Approximate values from a learned model for known or invented materials (not calculations).

Within ML-r²SCAN+rVV10, a (1 1 0) slab of potassium gallium indium telluride K2GaInTe4 (I-42m, tetragonal) is found to have an ionization potential of 3.48 eV. Within ML-r²SCAN+rVV10, a (12-31) slab of indium aluminum telluride InAl3Te6 (P32, trigonal) is found to have a surface energy of 0.48 J/m². Zn8CdMg7Si16As32 (I-4, tetragonal) was studied in ML-r²SCAN, where its hole mass equals 0.54 m_e. Ba4LiMg2ZnB3N8 (P-421m) (temperature: 300) was studied in ML-r²SCAN, where its mean lattice thermal conductivity with one isotope of each element at 300 K by the Boltzmann equation in r2SCAN equals 2.91 W/(m K). Within ML-r²SCAN, an isolated Ge solute atom in Hf (P63/mmc, hexagonal) is found to have a heat of solution from its element of -0.63 eV. A neutral O vacancy defect in ScMnSeO5 (Pnnm, orthorhombic) (μ_O at the O-rich limit) was studied in ML-r²SCAN, where its defect formation energy equals 2.06 eV. intermetallic Mg3CuGa3 (C2/m, monoclinic) was studied in ML-r²SCAN, where its plasma frequency equals 5.57 eV. PbTi0.25Ge0.75O3/NaSbO3 on BiScO3(001) was studied in an ML model of a dielectric-dependent hybrid+SOC (remark: this method failed a lab check), where its electron barrier from the first layer into the second equals -1.15 eV. Pnma YAlO3(110) on I41/amd Mg2NF(001) was studied in ML-r²SCAN+rVV10 with HSE06 band edges, where its valence offset (film less substrate) equals -2.59 eV. Within ML-r²SCAN+rVV10, Pm-3m YAg(110) on P63/m LaBr3(10-11) (remark: this method failed a lab check) is found to have a work of separation of 0.72 J/m². Within ML-r²SCAN, a neutral Ba vacancy defect in Ba3AsN (Pnma, orthorhombic) (μ_Ba at the Ba-rich limit) is found to have a defect formation energy of 2.91 eV. an antimony (0001) coating on tantalum pentoxide (110) was studied in ML-r²SCAN+rVV10 with HSE06 band edges, where its electron barrier equals 2.42 eV. Within ML-r²SCAN, Ga8Ba8C9N3 (P-3m1, trigonal) is found to have a bulk modulus of 58 GPa. an antimony (0001)/cobalt disilicide (110) stack was studied in ML-r²SCAN+rVV10 (remark: this method failed a lab check), where its work of separation equals 1.21 J/m². Within ML-RPBE, a (1 0 0) slab of barium gold nitride Ba6AuN2 (C2/m, monoclinic) is found to have an adsorption energy of CH3 by RPBE of 0.40 eV. Within ML-r²SCAN+rVV10, bilayer CrPSe4 (remark: this method failed a lab check) is found to have a work of separation of 0.266 J/m². Ta8TlC4S8 (R-3m, rhombohedral) was studied in ML-r²SCAN, where its shear modulus equals 29.8 GPa. Within ML-r²SCAN+rVV10 with HSE06 band edges, an indium (101) coating on magnesium aluminate (001) is found to have an electron barrier of 2.96 eV. NiPSe3 (R-3, rhombohedral) was studied in ML-HSE, where its electronic permittivity equals 7.98. Within ML-r²SCAN+rVV10, an indium (101) coating on Sr-terminated strontium molybdate(IV) (001) (remark: this method failed a lab check) is found to have a work of separation of 0.89 J/m². Within ML-HSE, Pb7ZnSe16S8 (P63mc, hexagonal) is found to have an electronic permittivity of 9.1. Within ML-r²SCAN with HSE06 band edges, Si on Ga's site in Sr5Ga6O14 (P21/c) (remark: further charges may be stable) is found to have a transition level above valence band (0/-1) of 4.71 eV. Within ML-HSE06+SOC, an In0.6875Ga0.3125As0.8125P0.1875/In0.0625Ga0.9375As0.75Sb0.25 heterostructure on In0.625Al0.375As(001) (remark: this method failed a lab check) is found to have a hole barrier from the first layer into the second of -0.36 eV. intermetallic FeAu7 (Fm-3m, cubic) was studied in ML-revTPSS, where its energy of formation equals 0.09 eV per atom. Within ML-r²SCAN, Ca3Zr on hafnium silicate (remark: a learned potential made the glass; this method failed a lab check) is found to have an effective work function of 3.66 eV. A pair of Fe_Si and Si_Fe antisite defects in thulium iron silicide Tm3FeSi3 (C2/m, monoclinic) (charge: 0) was studied in ML-r²SCAN, where its energy to exchange two nearby atoms equals 1.84 eV. Within ML-r²SCAN with HSE06 band edges, silicon (111) covered by hafnium diboride, with interfacial S (remark: this method failed a lab check) is found to have an electron barrier of 0.41 eV. intermetallic AlGa9Ag24 (Imma, orthorhombic) was studied in ML-r²SCAN, where its plasma frequency equals 5.53 eV. N at the O position in calcium indium hafnium oxide Ca3In2Hf3O12 (Ia-3d, cubic) was studied in ML-HSE (remark: further charges may be stable), where its transition level above valence band (0/-1) equals 2.31 eV. Within ML-HSE, Na2HPO4 (P21/c, monoclinic) is found to have a predicted band gap of 6.84 eV. the thallium chromium rhodium oxide TlCr2RhO8 (P-3m1, trigonal) was studied in ML-r²SCAN, where its bulk modulus equals 43.6 GPa. Within ML-HSE, SrSeO4 (Pnma, orthorhombic) is found to have an electronic permittivity of 2.76.